AgGaTe2(110) covered by TaP(101)
functional: ML-r2SCAN+rVV10
remark: this method failed a lab check
interfacial work of separation: 1.52 J m⁻²

Si(100) covered by Si(111), fit 2
functional: ML-r2SCAN+rVV10
remark: this method failed a lab check
interfacial work of separation: 2.69 J m⁻²

AgGaSe2(110) covered by TaGe2(10-10)
functional: ML-r2SCAN+rVV10
remark: this method failed a lab check
interfacial work of separation: 1.48 J m⁻²

Imm2 Cu2SnTe3(010) on F-43m CdSe(100)
functional: ML-r2SCAN+rVV10
remark: this method failed a lab check
interfacial work of separation: 0.71 J m⁻²

hexagonal MoTe2(0001) covered by Y2SiO5(11-1)
functional: ML-r2SCAN+rVV10
remark: this method failed a lab check
interfacial work of separation: 0.37 J m⁻²

WP2(010) covered by Nb2Se(001)
functional: ML-r2SCAN+rVV10
remark: this method failed a lab check
interfacial work of separation: 1.18 J m⁻²

fcc Co(110) covered by rhombohedral GeTe(11-20), fit 4
functional: ML-r2SCAN+rVV10
remark: this method failed a lab check
interfacial work of separation: 2.68 J m⁻²

In4C3(0001) (R-3m) covered by La4Ti3O12(0001)
functional: ML-r2SCAN+rVV10
remark: this method failed a lab check
interfacial work of separation: 0.70 J m⁻²